Surrogate-model predictions

cubic SrHg(100)/rhombohedral NaInSe2(10-14) interface
functional: estimated r²SCAN+rVV10
remark: this method failed a lab check: work of separation
W_sep: 1.78 J m-2

3C-Ag(111)/orthorhombic TiGe2(111) interface
functional: estimated r²SCAN+rVV10
W_sep: 1.5 J m-2

Tl(0001)/Mo-terminated Mo3Si(110)
functional: estimated r²SCAN+rVV10
remark: this method has passed no lab check, and failed one on pairs that react
W_sep: 2.23 J m-2

cubic ScAl3(110)/cubic YPd3(111) interface
functional: estimated r²SCAN+rVV10
W_sep: 2.91 J m-2

orthorhombic Cu3Sn(021)/hexagonal LaGa2(0001) interface
functional: estimated r²SCAN+rVV10
W_sep: 2.36 J m-2

full-Heusler Co2FeSi(100)/rhombohedral Th3N4(0001) interface
functional: estimated r²SCAN+rVV10
remark: this method failed a lab check: work of separation
W_sep: 2.58 J m-2

cubic TiW(100) [bcc (100)]/body-centered cubic Ta(100) interface
functional: estimated r²SCAN+rVV10
W_sep: 6.18 J m-2

fcc Cu(111)/orthorhombic Zr2Se(010) interface
functional: estimated r²SCAN+rVV10
W_sep: 2.77 J m-2

cubic TiPtSn(110)/tetragonal Ba2HfS4(110) interface
functional: estimated r²SCAN+rVV10
W_sep: 1.47 J m-2

rhombohedral Bi(0001)/cubic PdCu3(111) interface
functional: estimated r²SCAN+rVV10
W_sep: 1.34 J m-2

monoclinic Cu2SiS3(010)/cubic PbSe(100) interface
functional: estimated r²SCAN+rVV10
W_sep: 0.48 J m-2

Cd(0001)/Ti-terminated Ti5Si3(10−11)
functional: estimated r²SCAN+rVV10
remark: this method has passed no lab check, and failed one on pairs that react
W_sep: 2.12 J m-2